Machine-learning estimates, not calculations

ML-predicted r2SCAN+rVV10 gives the Pbcn FeAl3Si2(001)/Pnma MoO3(100) interface (remark: this method failed a lab check: work of separation) a work of separation of 2.73 J m⁻². ML-predicted r2SCAN+rVV10 predicts that the F-43m VFeSb(110)/F-43m CdTe(110) interface has a work of separation of 1.32 J m⁻². ML-predicted r2SCAN+rVV10 predicts that the Pm-3m UO3(100)/Fd-3m Ge(110) interface has a work of separation of 1.03 J m⁻². ML-predicted r2SCAN+rVV10 gives Im-3m W(110) on Fm-3m LaH2(111) a work of separation of 2.48 J m⁻². ML-predicted r2SCAN+rVV10 predicts that F-43m NiMnSb(110) on Fd-3m PrMg2(100) has a work of separation of 2.3 J m⁻². ML-predicted r2SCAN+rVV10 gives the P6_3/mmc Hf(0001)/P-3m1 HfS2(0001) interface (remark: this method failed a lab check: work of separation) a work of separation of 1.94 J m⁻². ML-predicted r2SCAN+rVV10 gives Fd-3m LaRu2(100) on I4/mmm TiGa3(001) a work of separation of 3.74 J m⁻². ML-predicted r2SCAN+rVV10 predicts that the Cmcm ScGe2(010)/P-3m1 PtSe2(0001) interface has a work of separation of 1.42 J m⁻². ML-predicted r2SCAN+rVV10 predicts that the I4/mmm Li2CN2(101)/R-3m MgAl2Se4(0001) interface has a work of separation of 0.28 J m⁻². ML-predicted r2SCAN+rVV10 gives the I4_1md NbP(001)/Pmn2_1 Cu2CdSiSe4(010) interface (remark: this method failed a lab check: work of separation) a work of separation of 2.24 J m⁻². ML-predicted r2SCAN+rVV10 predicts that the Pm-3m TmAu(110)/P-3m1 CaI2(0001) interface (remark: this method failed a lab check: work of separation) has a work of separation of 0.44 J m⁻². ML-predicted r2SCAN+rVV10 predicts that Pmmn CuTe(001) on P21/c Co2Al9(011) has a work of separation of 0.76 J m⁻². ML-predicted r2SCAN+rVV10 gives the MoC(10−10)/Pb(111) interface (remark: this method has passed no lab check, and failed one on pairs that react) a work of separation of 1.61 J m⁻². ML-predicted r2SCAN+rVV10 gives the P6_3/mcm Hf5Ge3(10-10)/F-43m YNiBi(110) interface (remark: this method failed a lab check: work of separation) a work of separation of 2.73 J m⁻². ML-predicted r2SCAN+rVV10 gives the Fm-3m ScS(100)/R-3m KYS2(10-14) interface (remark: this method failed a lab check: work of separation) a work of separation of 0.47 J m⁻². ML-predicted r2SCAN+rVV10 predicts that the Fm-3m ThSe(100)/Pnma IrSi(101) interface has a work of separation of 2.69 J m⁻². ML-predicted r2SCAN+rVV10 gives the P6_3/mmc La(0001)/Pm-3m Sc3InN(110) interface a work of separation of 1.91 J m⁻². ML-predicted r2SCAN+rVV10 gives Pm-3m MgPd(100) on Cmcm TiSi2(010) a work of separation of 3.3 J m⁻². ML-predicted r2SCAN+rVV10 predicts that the Pm-3m Sc3InN(110)/Pm-3m CuAu3(110) interface has a work of separation of 3.17 J m⁻². ML-predicted r2SCAN+rVV10 predicts that the Ta-ended tungsten carbide-structured TaN(10−11)/Pb(001) interface (remark: this method has passed no lab check, and failed one on pairs that react) has a work of separation of 2.23 J m⁻². ML-predicted r2SCAN+rVV10 gives P212121 BaSiO3(001) on Fm-3m SrSe(100) a work of separation of 0.79 J m⁻². ML-predicted r2SCAN+rVV10 predicts that the Fm-3m AcH2(110)/P4_32_12 Cu2S(101) interface (remark: this method failed a lab check: work of separation) has a work of separation of 1.91 J m⁻². ML-predicted r2SCAN+rVV10 gives the P6_3mc ZnO(0001)A/R-3 CrBr3(0001) interface a work of separation of 0.43 J m⁻². ML-predicted r2SCAN+rVV10 predicts that the V-ended SrVO3(001)/Na(110) interface (remark: this method has passed no lab check, and failed one on pairs that react) has a work of separation of 1.5 J m⁻².